* ZnC12N4H10I2 in P-1: ML-DFT (r2SCAN) r2SCAN gap without the coupling 1.9 eV